Approximate values from a learned model for known or invented materials (not calculations).

Calculations on MoCo4Pd in P-31c with ML-r2SCAN yield a plasma frequency of 3.69 eV. With ML-r2SCAN, we obtain for Cu2ZnAlSe4 in I-42m a plasma frequency of 2.46 eV. With ML-r2SCAN, we obtain for CoPdPtMg in I-4m2 a plasma frequency of 5.55 eV. Calculations on Ti2MnFeZn2Ga2 in P-4m2 with ML-r2SCAN yield a plasma frequency of 2.82 eV. Calculations on La4RhIrTe2 in P2/m with ML-r2SCAN yield a plasma frequency of 2.84 eV. Calculations on ScInC2 in I4/mmm with ML-r2SCAN yield a plasma energy in r2SCAN of 4.40 eV. With ML-r2SCAN, we obtain for Hf2AlB2 in Cmmm a plasma frequency of 4.19 eV. With ML-r2SCAN, we obtain for Y9CuSi2NiPd2 in C2/m a plasma frequency of 1.80 eV. With ML-r2SCAN, we obtain for Ti4Sb2TeP in P-3m1 a plasma frequency of 2.23 eV. With ML-r2SCAN, we obtain for Eu3Sc14C3O16 in Pnma a plasma frequency of 0.91 eV. Calculations on B4CoRhSi2 in P-4m2 with ML-r2SCAN yield a plasma frequency of 3.37 eV. With ML-r2SCAN, we obtain for Ba11Al20Zn18Au6 in Pmm2 a plasma frequency of 3.04 eV. With ML-r2SCAN, we obtain for MnSnRuZn in F-43m a plasma frequency of 4.90 eV. With ML-r2SCAN, we obtain for Mg15Fe2CoAu3 in Cm a plasma frequency of 3.02 eV. With ML-r2SCAN+rVV10, we obtain for La4Bi2Sb in I-42d a plasma frequency of 1.66 eV. With ML-r2SCAN, we obtain for Ti9NbV2Ge6 in Cm a plasma frequency of 1.87 eV. With ML-r2SCAN, we obtain for SrPtIr4 in Cmcm a plasma frequency of 3.71 eV. Calculations on LaPtN in P4/nmm with ML-r2SCAN yield a plasma frequency of 2.65 eV. Calculations on Zr7Sb in P-6m2 with ML-r2SCAN yield a plasma frequency of 2.60 eV. Calculations on Ca10Sn3Sb3 in P-62m with ML-r2SCAN yield a plasma frequency of 1.09 eV. With ML-r2SCAN, we obtain for La6Mg2TaPt5Rh in R3m a plasma frequency of 2.33 eV. With ML-r2SCAN, we obtain for IrIn2GaSn2 in Ibam a plasma frequency of 4.12 eV. Calculations on YIrCuGa2 in P4/mmm with ML-r2SCAN yield a plasma frequency of 4.25 eV. With ML-r2SCAN, we obtain for Ir12GeSi3 in P4/mmm a plasma frequency of 3.72 eV. With ML-r2SCAN, from the Fermi surface, we obtain for Ca4Mg2N in I4_1/amd a mean plasma frequency of 2.82 eV. With ML-r2SCAN, we obtain for YSn2Ga in P4/mmm a plasma frequency of 6.74 eV. With ML-r2SCAN, we obtain for Mg6Ag6Sb3Au in Pbam a plasma frequency of 3.66 eV. With ML-r2SCAN, we obtain for Ti4Mn2Ga4Pt25 in P-43n a plasma frequency of 2.50 eV. With ML-r2SCAN, we obtain for Na2MnIr4Ge3 in P-4m2 a plasma frequency of 2.41 eV. Calculations on MoNi6Te2 in I4mm with ML-r2SCAN yield a plasma frequency of 3.01 eV. Calculations on Ti3RhPd2 in Pmmm with ML-r2SCAN yield a plasma frequency of 4.16 eV. With ML-r2SCAN+rVV10, from the Fermi surface, we obtain for GaNi4P16 in P-1 a mean plasma frequency of 1.88 eV.